Estimated by a model fitted to DFT

At the ML-predicted r²SCAN+rVV10 level, the Ni(111)/MoO2(−101) (tugarinovite type) interface (remark: this method has passed no lab check, and failed one on pairs that react) shows an interface separation energy of 1.81 J/m2.
According to ML-predicted r²SCAN+rVV10, P-3m1 Sc2C(01-11)/Fd-3m YPt2(111) has a work of separation per unit area of 3.01 J/m2.